Surrogate-model predictions

Crystal; Symmetry; Case; Functional; Result
CdTe; F-43m; C_Cd with a neighbouring V_Cd, q = -2, zinc-blende; surrogate r2SCAN; energy barrier for diffusion (excluding formation) 1.96 eV
cuprite Cu2O; -; Fe in interstitial configuration in charge state +2; estimated r2SCAN; migration barrier 0.54 eV
Si3N4; P63/m; Lu_i, q = +3, β-phase; ML-HSE06; kinetic barrier to long-range diffusion 0.43 eV
ZrO2; -; interstitial Pd atoms [+4], monoclinic; ML-estimated r2SCAN; energy barrier for diffusion (excluding formation) 3.39 eV
ZrSiO4; -; S(O) diffusing via V(O) with charge +2, zircon-type; ML-HSE06; migration energy 2.36 eV
CoSi2; Fm-3m; fluorine migration by the vacancy mechanism, fluorite-type, on Si's site, paired with a vacancy of Si; ML-predicted r2SCAN; hopping barrier for long-range diffusion 1.86 eV
TiO2; P42/mnm; mobile interstitial Fe [+3], rutile; ML-predicted r2SCAN; migration barrier 1.31 eV
Y2O3; Ia-3; migration of interstitial manganese, bixbyite, charge 0; ML-predicted HSE06; migration barrier 0.76 eV
ZnTe; F-43m; +2 state of mobile interstitial Zr, zinc-blende; ML-predicted r2SCAN; activation energy for migration 1.53 eV
GaN; -; Fe on the Ga site paired with a Ga vacancy [-4], wurtzite; surrogate HSE06; rate-limiting migration barrier 2.13 eV
SiGe, ordered as zinc blende (the real alloy is random); -; Se(i)(+2); estimated HSE06; migration barrier 1.45 eV
WSe2; -; interstitial S atoms carrying total charge -2, bulk 2H; surrogate r2SCAN; energy barrier for diffusion (excluding formation) 1.41 eV
Sc2O3; Ia-3; +2 state of Co atom at an interstitial site, bixbyite; ML-HSE06; rate-limiting migration barrier 1.47 eV
Ga2O3; C2/m; nickel hopping via vacancies, β-phase, on Ga's site, paired with a vacancy of Ga, charge -2; ML-estimated r2SCAN; energy barrier for diffusion (excluding formation) 2.41 eV
HfSiO4; I41/amd; Br migration by the interstitial mechanism, zircon-type, charge +3; ML-HSE06; migration barrier 1.3 eV
SiC; P63mc; +4 state of W atom at an interstitial site, 4H; ML-r2SCAN; migration barrier 2.07 eV
C54 TiSi2; -; vacancy-mediated Br_Si (V_Si partner); ML-predicted r2SCAN; kinetic barrier to long-range diffusion 1.08 eV
α-Al2O3; -; interstitial Zn atoms with charge 0; ML-estimated r2SCAN; migration energy 1.42 eV
InP; F-43m; interstitial Mo atom, q = +4, zinc-blende; ML-r2SCAN; migration enthalpy 1.9 eV
Ge; Fd-3m; interstitial Fe in charge state +2, diamond-cubic; estimated r2SCAN; diffusion barrier 0.42 eV
bcc W; -; F_W with a neighbouring V_W; ML-predicted r2SCAN; energy barrier for diffusion (excluding formation) 1.6 eV
wurtzite ZnO; -; interstitial Cr atoms in charge state +1; ML-estimated r2SCAN; diffusion barrier 0.68 eV
CaF2; Fm-3m; Hf interstitial with charge +4, fluorite-type; surrogate r2SCAN; energy barrier for diffusion (excluding formation) 3.1 eV
HfO2; -; C(i)(0), monoclinic; ML-estimated HSE06; migration barrier 2.13 eV
Si; Fd-3m; Ge interstitial in charge state +1, diamond-cubic; ML-r2SCAN; migration barrier 0.88 eV
ZrN; -; substitutional Hf on the N sublattice diffusing with a N vacancy, rock-salt; ML-r2SCAN; energy barrier for diffusion (excluding formation) 3.88 eV
BeO; -; Zr_int with charge +2, wurtzite; ML-estimated r2SCAN; migration barrier 1.73 eV
In2O3; -; diffusing C interstitials in charge state +4, bixbyite; ML-predicted r2SCAN; rate-limiting migration barrier 1.77 eV
rutile SnO2; -; -3 state of interstitial N; ML-predicted HSE06; migration energy 1.46 eV
orthorhombic Si2N2O; -; interstitial Pt atom in the +1 charge state; estimated r2SCAN; kinetic barrier to long-range diffusion 0.63 eV
YF3; Pnma; Se hopping via vacancies, orthorhombic, on F's site, paired with a vacancy of F, charge 0; estimated HSE06; migration barrier 1.43 eV
WS2; P63/mmc; Cl migration by the interstitial mechanism, bulk 2H, charge -1; ML-r2SCAN; migration energy 0.77 eV